Ba3As2O8 (01-12) (R-3m) on top of Sr3Sn2O7 (100) (Cmcm); ML-r²SCAN+rVV10 (remark: this method failed a lab check); interfacial work of separation 0.78 J/m^2
LaMg2SnP3 (P63/mmc); ML-r2SCAN meta-GGA; E_f -0.87 eV per atom
domeykite (Cu3As); ML-r2SCAN meta-GGA; r2SCAN plasma frequency 2.23 eV
YPt2 on top of α-Ga2O3 (0001); ML-r²SCAN with HSE06 band edges (remark: this method failed a lab check); barrier height ΦBn 0.35 eV
La4Te2O3(0001) (#164); ML-r²SCAN+rVV10; surface energy 0.70 J/m^2
MgVTe2 (magnesium vanadium telluride) (#122); ML-r²SCAN+rVV10; E_f -0.58 eV per atom
ScWN3 (scandium tungsten nitride) (#161), H in an interstitial position; ML-HSE06 hybrid DFT (remark: further charges may be stable); (+/0) donor level above the valence band 2.49 eV
interface of SiGe (Ge fraction 0.59375) with GaAsSb (Sb fraction 0.25) on a (110) GaSb substrate; ML-HSE06+SOC (remark: this method failed a lab check); conduction band discontinuity ΔEc (positive if higher in GaAs0.75Sb0.25) 0.11 eV
interface between a-Si0.8Er0.2O1.9 and 4H-SiC; ML-r²SCAN with hybrid band edges (remark: a learned potential made the glass; this method failed a lab check; 4f levels left out); conduction-band offset ΔEc (Si0.8Er0.2O1.9 relative to 4H-SiC) 2.35 eV
TiNbAl2Ge2 (titanium niobium aluminum germanide) (#38); ML-r2SCAN meta-GGA; unscreened plasma frequency 3.29 eV
C2/c LiTa3O8(110) on F-43m BN(100); ML-r²SCAN+rVV10 with HSE06 band edges; valence band discontinuity ΔEv (positive if higher in LiTa3O8) -2.32 eV
FeP2O6 (#15); ML-r²SCAN+U and HSE06; electronic part of the relative permittivity (εel) 2.64
PtZrO4 (Cmmm), at 300 K; ML-r2SCAN meta-GGA; lattice thermal conductivity without isotope scattering 29.0 W/(m·K)
Sr2Cu3GeAs3Pt (#115); ML-r2SCAN meta-GGA; rigidity modulus 33.0 GPa
interface of HgCdTe (Hg fraction 0.6875) with HgMgTe (Hg fraction 0.3125) on a (001) CdTe substrate; ML-HSE06+SOC (remark: this method failed a lab check); conduction band discontinuity ΔEc (positive if higher in Hg0.3125Mg0.6875Te) 0.96 eV
HfTaAs (hafnium tantalum arsenide) (#176); ML-r2SCAN meta-GGA; unscreened plasma frequency 2.71 eV
NbSe2 (0001) (P63/mmc) on top of Pd4S (100) (P-421c); ML-r²SCAN+rVV10 (remark: this method failed a lab check); interfacial work of separation 1.78 J/m^2
TiAuSn (P-62c), Au and Sn on each other's sites, charge: 0; ML-r2SCAN meta-GGA; formation energy of a close antisite pair 1.02 eV
Cd2Si2AsP3 (#5), C-for-As substitution, defect formation energy minimized over growth conditions; ML-r²SCAN with HSE06 band edges (remark: further charges may be stable); formation energy (EF = Eg/2) 2.08 eV
MnPd12Ag3 (P4/mmm), Ag and Pd on each other's sites, charge: 0; ML-r2SCAN meta-GGA; formation energy of a close antisite pair -0.07 eV
Ti3WN6 (titanium tungsten nitride) (#206), Ni-for-W substitution; ML-DD-RSH-CAM (remark: further charges may be stable); (+/0) donor level above the valence band 0.29 eV
SrZn2As2 (0001) (P-3m1) on top of WC (10-10) (P-6m2); ML-r²SCAN+rVV10 (remark: this method failed a lab check); interfacial work of separation 1.44 J/m^2
Cmcm MgTi2O5(001) on Fd-3m CoCr2O4(100); ML-r²SCAN+rVV10 with HSE06 band edges; valence band discontinuity ΔEv (positive if higher in MgTi2O5) -1.20 eV
CaInAlSe4 (calcium indium aluminum selenide) (#63), (001) surface plane, from the bulk band edges; ML-r2SCAN meta-GGA; IP 5.37 eV